Machine-learning estimates, not calculations

Calculations on I4/mmm Pt2Si(101) on P-6m2 NbN(10-10) with estimated r2SCAN+rVV10 yield an interfacial work of separation of 1.53 J/m^2.

With estimated r2SCAN+rVV10, we obtain for a Ba(110)/B-terminated CuAl2-type Mo$_{2}$B(001) stack (remark: this method has passed no lab check, and failed one on pairs that react) an interfacial work of separation of 2.2 J/m^2.